According to ML-r2SCAN+rVV10, the La(111)–TiC(110) interface (remark: this method failed a lab check) has an ideal work of separation (W_sep) of 3.77 J/m2. According to ML-r2SCAN+rVV10, the V(110)–MoO2(−101) interface (remark: this method failed a lab check) has an ideal work of separation (W_sep) of 4.13 J/m2.